Output of a DFT surrogate (not calculations)

Hf3ErSi4(101) [Pm] / an ML model of the study of adsorption in HSE06+D4 (starting from r²SCAN's structures) / adsorption energy of F by HSE06+D4: -2.3 eV
Li47PdGe6(12-31) [P-6] / an ML model of the study of adsorption in HSE06 (starting from r²SCAN's structures) / adsorption energy of OH by HSE06: -2.4 eV